Machine-learning estimates, not calculations

When the Te-Co pair (Te_O–Co_i) in m-HfO2 is calculated with ML-HSE06, the binding energy (positive if they attract) (Te_O(-2) + Co_i(-1) → Te_O–Co_i(-3)) is 0.66 eV.
We ran ML-HSE06 on the O-Ti pair (O_Si–Ti_Si) in 4H-SiC and found that its binding energy (positive if they attract) (O_Si(-1) + Ti_Si(0) → O_Si–Ti_Si(-1)) is 0.94 eV.